monolayer BiOI on CoSi2(110)
functional: ML-r2SCAN+rVV10
unrelaxed work of separation: 0.32 J/m²

orthorhombic Cs₃SbO₄ in Pmmn, interchange of one Sb atom and one Cs atom, charge: 0
functional: ML-DFT-r2SCAN
energy to exchange two nearby atoms: 3.82 eV

Hf2Rh5B2As in P4/mbm
functional: ML-DFT-r2SCAN
plasma frequency: 3.60 eV

amorphous Ge₃₄Sb₃₁Se₂₇S₈
functional: ML-r2SCAN+rVV10
remark: a learned potential made the glass
formation energy: -0.03 eV/atom

bilayer InCl3
functional: ML-r2SCAN+rVV10
remark: this method failed a lab check
work of separation: 0.170 J/m²

Mo₃Sr electrode on a-SiO₂
functional: ML-DFT-r2SCAN
remark: a learned potential made the glass; this method failed a lab check
effective work function: 2.99 eV

amorphous 52.9SiO₂-22.8B₂O₃-16.2K₂O-8.1Al₂O₃ (mol%)
functional: ML-DFT-r2SCAN
remark: a learned potential made the glass
static dielectric constant: 5.14

InAlAs₂(001) contacted by Ti₂Pd₃
functional: ML-r2SCAN with HSE06 band edges
remark: this method failed a lab check
electron barrier: 0.54 eV